Surrogate-model predictions

crystal, theory, remark, work of separation [J/m²]
Zr5Ge3(10-10) grown on ScSe(100), surrogate r²SCAN+rVV10, -, 1.91
CdO(100) grown on cubic CuI(110), surrogate r²SCAN+rVV10, -, 0.43
LiTl(110) grown on Ba3MgNb2O9(11-20), surrogate r²SCAN+rVV10, this method failed a lab check: work of separation, 1.04
Nb-terminated Nb2AlC(0001) covered by Cu(001), surrogate r²SCAN+rVV10, "this method has passed no lab check, and failed one on pairs that react", 4.53
RbTmS2(0001) grown on InSe(0001) (P6_3/mmc), surrogate r²SCAN+rVV10, -, 0.26
Pm-3m BaZrO3(100) on P-4m2 AlGaAs2(001) [zincblende (100)], surrogate r²SCAN+rVV10, -, 1.29
ZnTe(111)B grown on CuPN2(100), surrogate r²SCAN+rVV10, -, 1.37
NaF(110) covered by Hf(0001), surrogate r²SCAN+rVV10, this method failed a lab check: a work of adhesion's change between two substrates, 0.93
Nb5B6(010) grown on ThSe2(100), surrogate r²SCAN+rVV10, this method failed a lab check: work of separation, 2.1
polar orthorhombic hafnia-structured HfO2(100) covered by Cu3Au(111), surrogate r²SCAN+rVV10, this method failed a lab check: a work of adhesion's change between two substrates, 0.86
Ir2Si(001) grown on ZrN(100), surrogate r²SCAN+rVV10, -, 3.14
Nb(100) grown on YZn(111), surrogate r²SCAN+rVV10, -, 3
Pm-3m LuPd(100) on Pm-3m MgPd(110), surrogate r²SCAN+rVV10, -, 2.59
Ru(10-10) grown on Ru2Si(001), surrogate r²SCAN+rVV10, -, 4.87
P-3m1 CaMg2N2(0001) on F-43m CdTe(110), surrogate r²SCAN+rVV10, -, 0.54
P-3m1 Ta2C(0001) on P6/mmm TiB2(10-11), surrogate r²SCAN+rVV10, -, 5.01